Machine-learning estimates, not calculations

formula	space group	case	functional	migration barrier [eV]
AlN	P63mc	Bi migration by the interstitial mechanism, wurtzite, charge +2	estimated HSE06	1.52